Within ML-r2SCAN, Co on O-terminated diamond(001) is found to have an interface energy of -0.14 J/m².
Al vacancy in Al2Zn6Ag2SnS12 [Cc] was studied in ML-r2SCAN with HSE06 band edges (remark: further charges may be stable), where its transition level above valence band (0/-1) equals 0.97 eV.
Within ML-r2SCAN, Au₆AlBi [#123] is found to have a predicted band gap of 0.00 eV.
Within ML-r2SCAN+rVV10, scheelite-type BaWO₄(101) with a Pd(111) overlayer (remark: this method failed a lab check) is found to have a work of separation of 0.66 J/m².
Within ML-r2SCAN, the (111) facet of α-NaTiO(PO₄) is found to have an ionization potential of 6.95 eV.
Within ML-HSE06 + SOC, a ZnₓCd₁₋ₓSe (x = 0.1875)/InₓGa₁₋ₓAs (x = 0.5625) heterostructure on In₀.₈₇₅Al₀.₁₂₅As(001) (remark: this method failed a lab check) is found to have an electron barrier from the first layer into the second of -0.23 eV.
Mn incorporated on the Zn sublattice (MnZn) in Ag₂ZnIn₂S₅ [#8] (in the growth that favours it most) was studied in ML-r2SCAN with HSE06 band edges (remark: further charges may be stable), where its formation energy with Fermi level in mid gap equals -0.19 eV.
Within ML-HSE06 + SOC, a Ge₁₋ₓSnₓ (x = 0.03125)/Si₁₋ₓGeₓ (x = 0.3125) heterostructure on Si₀.₂₅Ge₀.₇₅(001) (remark: this method failed a lab check) is found to have a hole barrier from the first layer into the second of 0.58 eV.
Within ML-r2SCAN+rVV10, the (10-10) surface of TaVB4 [P6/mmm] is found to have a work function of 4.45 eV.
Within ML-r2SCAN+rVV10, Ra₆Se₅F [#12] is found to have a plasma frequency of 2.02 eV.
N vacancy migration in Nb₄N₅ [#87] (path: the easiest) was studied in ML-r2SCAN on a learned potential's paths, where its migration barrier equals 2.84 eV.
a-Si₀.₅₆Mg₀.₃₈Zn₀.₀₆Ox was studied in ML-r2SCAN with HSE06's shift (remark: a learned potential made the glass; this method failed a lab check), where its predicted Tauc gap equals 5.52 eV.
Within ML-r2SCAN+rVV10, La₂SiO₅(010)/YF₃(010) (remark: this method failed a lab check) is found to have a work of separation of 0.86 J/m².
Within ML-r2SCAN+rVV10, a-SiNH (atomic ratio Si:N:H = 55:27:18, mass density 2.211 g cm⁻³) (remark: a learned potential made the glass) is found to have a formation energy of -0.37 eV/atom.
Within ML-HSE06, SrAlSiH [#2] is found to have an electronic permittivity of 10.8.
Within ML-r2SCAN+rVV10 with HSE06 band edges, VSe₂/1L MoS₂ (remark: this method failed a lab check) is found to have an electron barrier of 0.99 eV.
a-Al-Si-O-N (cation ratio Al:Si = 51:49, N/(N+O) = 0.29) was studied in ML-r2SCAN (remark: a learned potential made the glass), where its formation energy equals -2.40 eV/atom.
Within ML-r2SCAN, a neutral Si vacancy in V5MnSi2 [P-4m2] (Si-rich) is found to have a defect formation energy of 4.33 eV.
LiRhP₂O₇ [#36] was studied in ML-r2SCAN, where its static permittivity equals 6.8.
Within ML-HSE06, EuTiSbO6 [P312] is found to have an energy of formation of -2.52 eV per atom.
Within ML-r2SCAN, a dilute Sr solute in Al [Im-3m] is found to have a heat of solution from its element of 1.58 eV.
Within ML-r2SCAN+rVV10, CsLiHg2Br6 [P1] is found to have a predicted band gap of 2.55 eV.
Within ML-r2SCAN+rVV10 on a learned potential's paths, diffusion of interstitial Al in ordered Al₀.₁₂₅Ga₀.₈₇₅Sb [#216] (ion charge: 3, path: the easiest) is found to have a migration barrier of 0.73 eV.
Within ML-r2SCAN+rVV10, a-Al–Te–Se–S (34 at.% Al, 19 at.% Te, 16 at.% Se and 31 at.% S) (remark: a learned potential made the glass) is found to have a density of 3.68 g/cm³.
A neutral Na vacancy (VNa) in Na₃La₃Au₂ [#189] (Na-rich) was studied in ML-r2SCAN, where its defect formation energy equals 0.50 eV.
La₁₂Sc₂Ga₄Cu₉Ni₅ [#140] was studied in ML-r2SCAN, where its predicted band gap equals 0.00 eV.
MgFeGa₄O₈ [#8] was studied in ML-HSE06, where its electronic permittivity equals 3.66.
Within an ML model of a dielectric-dependent hybrid + SOC, an YScO₃/PbHfO₃ heterostructure on CaHfO₃(001) (remark: this method failed a lab check) is found to have a hole barrier from the first layer into the second of -0.76 eV.
The (130) surface of K2ZnSn [Cmcm] was studied in ML-r2SCAN, where its surface energy equals 0.30 J/m².
Sc₃Al₂InAuSe₇ [#160] was studied in ML-r2SCAN, where its bulk modulus equals 47.7 GPa.
Within ML-HSE06, Co₂MnS₄ [#227] is found to have an energy of formation of -0.77 eV per atom.
Within ML-r2SCAN+rVV10, EuTlSiTe₃S [#19] (at 300 K) is found to have an isotopically pure lattice thermal conductivity of 0.35 W/(m K).